crystal	method	remark	static k value
amorphous Ti78Hf13Ba9 oxide	ML-r²SCAN	a learned potential made the glass	26.6
Ca0.61Si0.39 glass	ML-r²SCAN	a learned potential made the glass	14.4
amorphous Ga52Pb45W3 oxide	ML-r²SCAN	a learned potential made the glass	16.4
amorphous Hf0.62Sr0.3B0.08O1.66	ML-r²SCAN	a learned potential made the glass	15.3
amorphous silicon phosphorus oxynitride (P/(Si+P) = 0.38, N/(N+O) = 0.63)	ML-r²SCAN	a learned potential made the glass	7.00
amorphous aluminum silicon phosphorus oxynitride (Si/(Al+Si+P) = 0.16, P/(Al+Si+P) = 0.13, N/(N+O) = 0.5)	ML-r²SCAN	a learned potential made the glass	8.9
amorphous Mo73P21W6 oxide	ML-r²SCAN	a learned potential made the glass	11.1
amorphous Si45B29Al26 oxynitride with 80% N	ML-r²SCAN	a learned potential made the glass	8.0
amorphous Nb88Fe12 oxynitride with 55% N	ML-r²SCAN	a learned potential made the glass	31.1
amorphous Y38Ta26Ti19Ge17 oxide	ML-r²SCAN	a learned potential made the glass	18.2
amorphous Si0.48Ti0.42Hf0.1O2	ML-r²SCAN	a learned potential made the glass	9.9
amorphous Ge0.35Se0.28S0.37	ML-r²SCAN	a learned potential made the glass	7.7
amorphous Si60P23Se17	ML-r²SCAN	a learned potential made the glass	11.7
amorphous silicon yttrium calcium oxynitride (Y/(Si+Y+Ca) = 0.38, Ca/(Si+Y+Ca) = 0.1, N/(N+O) = 0.06)	ML-r²SCAN	a learned potential made the glass	10.5
amorphous In0.44Sn0.45Ge0.11O1.78	ML-r²SCAN	a learned potential made the glass	14.8
amorphous Co52Si48 oxynitride with 37% N	ML-r²SCAN	a learned potential made the glass	9.6
amorphous La0.42Ti0.27W0.27Si0.04O2.06	ML-r²SCAN	a learned potential made the glass	19.0
amorphous Si74N24Sr2 oxide	ML-r²SCAN	a learned potential made the glass	4.64
amorphous Ta0.52Ba0.29Si0.19O1.97	ML-r²SCAN	a learned potential made the glass	13.5
amorphous In0.21As0.22P0.32Te0.25	ML-r²SCAN	a learned potential made the glass	20.3
amorphous aluminum lanthanum yttrium oxynitride (La/(Al+La+Y) = 0.1, Y/(Al+La+Y) = 0.08, N/(N+O) = 0.34)	ML-r²SCAN	a learned potential made the glass	12.1
amorphous Si64H36 at 2.048 g/cm³	ML-r²SCAN	a learned potential made the glass	11.8
amorphous Hf0.66B0.19Ta0.15O1.98	ML-r²SCAN	a learned potential made the glass	16.1
amorphous Nb0.47Si0.35La0.18O2.145	ML-r²SCAN	a learned potential made the glass	14.2